- TiSi2 (021) (Cmcm) deposited on orthorhombic Gd3NbO7 (010): ML-r²SCAN+rVV10 (remark: this method failed a lab check) work of separation 1.04 J/m²
- P21/m HfTe3(001) on R-3m RbHoSe2(0001), fit 2: ML-r²SCAN+rVV10 (remark: this method failed a lab check) work of separation 0.34 J/m²
- triclinic HfZrO4 (001) [baddeleyite (001)] deposited on hexagonal WSe2 (0001): ML-r²SCAN+rVV10 (remark: this method failed a lab check) work of separation 0.38 J/m²
- Fd-3m TiW(110) [bcc (110)] on P63/mmc C(0001): ML-r²SCAN+rVV10 (remark: this method failed a lab check) work of separation 1.29 J/m²
- tetragonal TiAl (001) deposited on cubic Cs2PtCl6 (100): ML-r²SCAN+rVV10 (remark: this method failed a lab check) work of separation 1.13 J/m²
- tetragonal BiOBr (001) deposited on hexagonal MoSe2 (0001), lattice match 2: ML-r²SCAN+rVV10 (remark: this method failed a lab check) work of separation 0.26 J/m²
- rhombohedral SrSn2As2 (0001) deposited on tetragonal Ga2AsP (001) [zincblende (100)]: ML-r²SCAN+rVV10 (remark: this method failed a lab check) work of separation 0.61 J/m²
- orthorhombic Zr2Se (010) deposited on orthorhombic SrNbO3 (010): ML-r²SCAN+rVV10 (remark: this method failed a lab check) work of separation 2.46 J/m²
- orthorhombic AlInN2 (010) [wurtzite (10-10)] deposited on tetragonal Cu2ZnSiTe4 (001): ML-r²SCAN+rVV10 (remark: this method failed a lab check) work of separation 1.15 J/m²
- orthorhombic SrGd2O4 (100) deposited on hexagonal WSe2 (0001): ML-r²SCAN+rVV10 (remark: this method failed a lab check) work of separation 0.36 J/m²
- tetragonal BaSrTi2O6 (100) [perovskite (110)] deposited on cubic GaAs (110): ML-r²SCAN+rVV10 (remark: this method failed a lab check) work of separation 1.11 J/m²
- cubic Bi2Sn2O7 (110) deposited on cubic GeTe (111): ML-r²SCAN+rVV10 (remark: this method failed a lab check) work of separation 0.52 J/m²
- orthorhombic PtSi (101) deposited on β-Ag2MoO4 (111): ML-r²SCAN+rVV10 (remark: this method failed a lab check) work of separation 1.76 J/m²
- P63/mmc Mg(0001) on P-3m1 Ba5Ta4O15(0001): ML-r²SCAN+rVV10 (remark: this method failed a lab check) work of separation 0.53 J/m²
- layered LiNbO2 (0001) deposited on hexagonal MoTe2 (0001): ML-r²SCAN+rVV10 (remark: this method failed a lab check) work of separation 0.59 J/m²
- monoclinic Al2O3 (100) deposited on monoclinic TaON (100): ML-r²SCAN+rVV10 (remark: this method failed a lab check) work of separation 1.14 J/m²
- antifluorite K2S (111) deposited on orthorhombic Sb2S3 (100): ML-r²SCAN+rVV10 (remark: this method failed a lab check) work of separation 0.24 J/m²
- rhombohedral BaTiO3 (11-20) deposited on orthorhombic Ni3B (010): ML-r²SCAN+rVV10 (remark: this method failed a lab check) work of separation 1.91 J/m²
- fcc Pt (111) deposited on cubic CoSi (110): ML-r²SCAN+rVV10 (remark: this method failed a lab check) work of separation 4.21 J/m²
- Pnma YScO3(100) on Pnma YF3(010): ML-r²SCAN+rVV10 (remark: this method failed a lab check) work of separation 1.44 J/m²
- Pnma SrRuO3(010) on P21/c ZnAs2(100): ML-r²SCAN+rVV10 (remark: this method failed a lab check) work of separation 1.61 J/m²
- rhombohedral AgScO2 (01-12) deposited on tetragonal TiAl (001), lattice match 4: ML-r²SCAN+rVV10 (remark: this method failed a lab check) work of separation 3.56 J/m²
- monoclinic Ca3V2O8 (100) deposited on half-Heusler YPtSb (110): ML-r²SCAN+rVV10 (remark: this method failed a lab check) work of separation 1.19 J/m²
- P63/mcm Ta5N6(10-12) on Fd-3m ZnGa2O4(111), fit 2: ML-r²SCAN+rVV10 (remark: this method failed a lab check) work of separation 3.30 J/m²